Machine-learning estimates, not calculations

## InGaZnO4 in P2/m, Ag on Ga's site next to W on Ga's site, an ordered alloy
ML-predicted DFT-HSE06 results
remark: shallow levels aren't counted
(1+/2+) thermodynamic transition level above the valence band edge: 0.54 eV

## hexagonal La₂O₃ in P3̄m1, #164, carbon–carbon defect pair (C_La–C_La)
ML-estimated DFT-HSE06 results
remark: shallow levels aren't counted
(0/2+) thermodynamic transition level above the valence band edge: 3.53 eV

## HfO2 in P21/c, Si migration by the interstitial mechanism, monoclinic, charge 0
estimated DFT-HSE06 results
migration barrier: 2.32 eV

## rhombohedral LaAlO₃ in R3̄c, #167, magnesium–scandium defect pair (Mg_Al–Sc_La)
ML-estimated DFT-HSE06 results
remark: shallow levels aren't counted
(1+/2+) thermodynamic transition level above the valence band edge: 0.12 eV

## wurtzite GaN in P6₃mc, #186, interstitial manganese (Mnᵢ) diffusion, triply positive
ML-predicted DFT-r2SCAN results
migration barrier: 1.23 eV

## α-quartz SiO₂, germanium–niobium defect pair (Ge_Si–Nb_Si)
ML-estimated DFT-HSE06 results
remark: shallow levels aren't counted
(0/1+) thermodynamic transition level above the valence band edge: 4.47 eV

## cubic diamond (C), carbon–oxygen defect pair (Cᵢ–Oᵢ)
ML-DFT-HSE06 results
complex binding energy for Cᵢ⁰ + Oᵢ²⁻ → (Cᵢ-Oᵢ)²⁻ (isolated defects minus complex): 2.99 eV

## ordered Hf₀.₅Zr₀.₅O₂ in Pc, #7, carbon–lutetium defect pair (C_O–Lu_Zr), alloy with ordered site occupancy
ML-estimated DFT-HSE06 results
remark: shallow levels aren't counted
(1+/3+) thermodynamic transition level above the valence band edge: 3.02 eV